Ti6Co7 (R-3m, #166), titanium–cobalt anti-site defect pair, charge: 0 by ML-r2SCAN meta-GGA => defect formation energy E_form of a closely spaced antisite pair 0.67 eV
BaTiS3 (Pnma, #62), barium–sulfur anti-site defect pair, charge: 0 by ML-r2SCAN+rVV10 => defect formation energy E_form of a closely spaced antisite pair 5.91 eV
MnBe3Sn4Pd3 (P4332, #212), manganese–tin anti-site defect pair, charge: 0 by ML-r2SCAN meta-GGA => defect formation energy E_form of a closely spaced antisite pair 1.29 eV
ZrP2Se6 (R3, #146), phosphorus–selenium anti-site defect pair, charge: 0 by ML-r2SCAN+rVV10 => defect formation energy E_form of a closely spaced antisite pair 2.66 eV
ordered Hg0.25Cd0.75S (P-43m, #215), cadmium–mercury anti-site defect pair, charge: 0 by ML-r2SCAN+rVV10 => defect formation energy E_form of a closely spaced antisite pair -0.04 eV
BaLa2In3Pd15 (Pmm2), Pd and In on each other's sites, charge: 0 by ML-r2SCAN meta-GGA => defect formation energy E_form of a closely spaced antisite pair 1.03 eV
Ba3Sc2As4 (C2/c, #15), scandium–barium anti-site defect pair, charge: 0 by ML-r2SCAN+rVV10 => defect formation energy E_form of a closely spaced antisite pair 2.34 eV
Ca3Mg2Ni13 (R-3m), Ca and Ni on each other's sites, charge: 0 by ML-r2SCAN meta-GGA => defect formation energy E_form of a closely spaced antisite pair 2.19 eV